These calculated values have been blurred a little, so none is exact.

Question: For F on O's site next to a vacancy of Sn in alpha-SnO (P4/nmm), what is the pairing energy (> 0 is attractive) for neutral pair from neutral constituents in approximate HSE06? Answer: about 0.97 eV.
Next is a vacancy of N next to interstitial H in BN (F-43m) (remark: v_N–H_i can rearrange into a lower defect; v_N can rearrange into a lower defect), where approximate HSE06 puts the pairing energy (> 0 is attractive) for neutral pair from neutral constituents at 5.4 eV.
In the approximate HSE06 description of a Cd dopant on a Ga site neighboring a Si dopant on a Ga site (Cd<sub>Ga</sub>–Si<sub>Ga</sub>) in α-GaN, the pairing energy (> 0 is attractive) for neutral pair from neutral constituents is 3.44 eV.
Result for a C dopant on a Si site neighboring an O dopant on a N site (C<sub>Si</sub>–O<sub>N</sub>) in beta-Si<sub>3</sub>N<sub>4</sub> (remark: the host may rearrange around O_N(0)), approximate HSE06 level, pairing energy (> 0 is attractive) for neutral pair from neutral constituents: about 2.40 eV.
Turning to a Zr dopant on a Si site neighboring Li at an interstitial site (Zr<sub>Si</sub>–Li<sub>i</sub>) in alpha-quartz SiO<sub>2</sub>, the approximate HSE06 pairing energy (> 0 is attractive) for neutral pair from neutral constituents amounts to 2.0 eV.
The table lists the approximate HSE06 pairing energy (> 0 is attractive) for neutral pair from neutral constituents for a Sc dopant on a Ga site neighboring interstitial N (Sc<sub>Ga</sub>–N<sub>i</sub>) in wurtzite GaN (P6<sub>3</sub>mc) as about 1.24 eV.
Here the pairing energy (> 0 is attractive) for neutral pair from neutral constituents for a S dopant on a N site neighboring a Si dopant on an Al site (S<sub>N</sub>–Si<sub>Al</sub>) in wurtzite AlN (P6<sub>3</sub>mc) is given by approximate HSE06 as about 1.6 eV.
The short answer is that the approximate HSE06 pairing energy (> 0 is attractive) for neutral pair from neutral constituents for B on Ga's site next to a vacancy of As in zinc-blende GaAs (F-43m) (remark: B_Ga–v_As can rearrange into a lower defect; v_As can rearrange into a lower defect) is 0.4 eV.
